Estimated by a model fitted to DFT

Formula  Functional  Remark  Work of interfacial separation [J/m2]
Sn(110)/Te₂SO₇(110) interface  ML-r²SCAN+rVV10  this method failed a lab check: work of separation  0.61
Si(110)/RbNdO₂(101̄4) interface  ML-r²SCAN+rVV10  -  0.91
CrO₂(100)/ErSb(100) interface  ML-r²SCAN+rVV10  -  2.23
Pt₂Ge(101̄0)/Sr₄As₂O(001) interface  ML-r²SCAN+rVV10  this method failed a lab check: work of separation  1.93
RbLuO₂(0001)/InP(110) interface  ML-r²SCAN+rVV10  -  0.35
WC(101̄0)/TiGe₂(111) interface  ML-r²SCAN+rVV10  -  2.58
Pt(111)/RbAu(110) interface  ML-r²SCAN+rVV10  this method failed a lab check: work of separation  1.7
ZrB₂(101̄1)/hexagonal MoS₂(0001) interface  ML-r²SCAN+rVV10  this method failed a lab check: work of separation  0.81